Th6MoAu in I4/mmm, tetragonal by ML-r2SCAN meta-GGA => Debye temperature 178 K
SrBiO2Br in Cmcm, orthorhombic by ML-r2SCAN meta-GGA => estimated least direct gap with spin-orbit coupling 3.56 eV